{"compound": "In0.25Al0.75P/In0.1875Ga0.8125As on GaAs(001)", "method": "ML-HSE06 with spin–orbit coupling", "remark": "this method failed a lab check", "hole barrier from the first layer into the second [eV]": -0.91}
{"compound": "Si₀.₃₇₅Ge₀.₆₂₅/Si₀.₉₆₈₇₅Ge₀.₀₃₁₂₅ heterojunction (substrate: Si₀.₇₅Ge₀.₂₅(001))", "method": "ML-HSE06 with spin–orbit coupling", "remark": "this method failed a lab check", "hole barrier from the first layer into the second [eV]": 0.52}
{"compound": "GaP₀.₇₅Sb₀.₂₅/In₀.₁₂₅Al₀.₆₈₇₅Ga₀.₁₈₇₅As₀.₈₇₅P₀.₁₂₅ heterojunction (substrate: In₀.₄₃₇₅Ga₀.₅₆₂₅As(001))", "method": "ML-HSE06 with spin–orbit coupling", "remark": "this method failed a lab check", "hole barrier from the first layer into the second [eV]": 0.51}
{"compound": "GaAs₀.₅₆₂₅P₀.₁₈₇₅Sb₀.₂₅/Ge₀.₉₀₆₂₅Sn₀.₀₉₃₇₅ heterojunction (substrate: Si(110))", "method": "ML-HSE06 with spin–orbit coupling", "remark": "this method failed a lab check", "hole barrier from the first layer into the second [eV]": -0.49}
{"compound": "Cd0.375Mg0.625S0.25Se0.75/In0.625Ga0.375As on InP(001)", "method": "ML-HSE06 with spin–orbit coupling", "remark": "this method failed a lab check", "hole barrier from the first layer into the second [eV]": -1.48}
{"compound": "In₀.₆₈₇₅Al₀.₃₁₂₅As₀.₅₆₂₅P₀.₄₃₇₅/ZnSe heterojunction (substrate: In₀.₉₃₇₅Al₀.₀₆₂₅P(001))", "method": "ML-HSE06 with spin–orbit coupling", "remark": "this method failed a lab check", "hole barrier from the first layer into the second [eV]": 0.42}
{"compound": "InP/In₀.₈₇₅Al₀.₀₆₂₅Ga₀.₀₆₂₅P heterojunction (substrate: AlAs(001))", "method": "ML-HSE06 with spin–orbit coupling", "remark": "this method failed a lab check", "hole barrier from the first layer into the second [eV]": 0.07}
{"compound": "In0.4375Ga0.5625As0.375Sb0.625/In0.0625Al0.25Ga0.6875Sb on InAs(001)", "method": "ML-HSE06 with spin–orbit coupling", "remark": "this method failed a lab check", "hole barrier from the first layer into the second [eV]": -0.07}
{"compound": "In₀.₅₆₂₅Al₀.₄₃₇₅As/In₀.₈₇₅Al₀.₁₂₅P heterojunction (substrate: GaSb(001))", "method": "ML-HSE06 with spin–orbit coupling", "remark": "this method failed a lab check", "hole barrier from the first layer into the second [eV]": 0.16}
{"compound": "Mg0.3125Zn0.6875O/Cd0.0625Zn0.9375O on ZnO(0001)", "method": "ML-HSE06 with spin–orbit coupling", "remark": "this method failed a lab check", "hole barrier from the first layer into the second [eV]": -0.30}
{"compound": "In₀.₂₅Ga₀.₇₅As/Hg₀.₆₂₅Mg₀.₃₇₅Se heterojunction (substrate: GaSb(001))", "method": "ML-HSE06 with spin–orbit coupling", "remark": "this method failed a lab check", "hole barrier from the first layer into the second [eV]": 0.79}
{"compound": "ZnTe/Zn0.25Cd0.1875Mg0.5625Se on AlSb(001)", "method": "ML-HSE06 with spin–orbit coupling", "remark": "this method failed a lab check", "hole barrier from the first layer into the second [eV]": 1.15}